Surrogate-model predictions for possibly hypothetical materials (not first-principles results):

With ML-r2SCAN meta-GGA, we obtain for MnV4Cu3Pd24 (P4/mmm) a resistivity at 300 K of 31.6 μΩ cm.

With ML-r2SCAN with HSE06's shift, we obtain for amorphous As11Se89 (remark: a learned potential made the glass; this method failed a lab check) an estimated Tauc gap of 1.48 eV.

Calculations on the Au(111)/1L antimonene contact with ML-r2SCAN+rVV10 yield a unrelaxed work of separation of 0.95 J/m².

With ML-r2SCAN with HSE06 band edges, we obtain for the NbCo2Ga/c-BN(001) contact (remark: this method failed a lab check) an electron barrier of 3.09 eV.